## double perovskite Sr2ZnMoO6 [I4/m], Tb atom occupying a Sr lattice site
ML-DFT-HSE06 results
remark: further charges may be stable; 4f levels left out
transition level above valence band (+1/0): 3.08 eV

## trigonal WMo3Se4S4 [P3m1]
ML-r2SCAN and r2SCAN+rVV10 results
static permittivity: 12.2